Learned estimates of DFT results (not calculations):

| Compound | Symmetry | Method | Remark | Result |
|---|---|---|---|---|
| SrMg6Ga2 (110) surface | No. 123 | ML-r²SCAN | - | work function φ 3.48 eV |
| a-Ge-Sn-Zn-In-O (cation ratio Ge:Sn:Zn:In = 35:30:26:9) | - | ML-r2SCAN+rVV10 | a learned potential made the glass | elastic modulus 96 GPa |